Estimates from a network trained on simulations for real and hypothetical materials

Compound, Method, Density ρ [g/cm3]
melt-quenched amorphous 32.5Ta2O5–41.3SiO2–17.5Al2O3–8.7Sc2O3 (mol%), an ML model of a learned potential, 4.75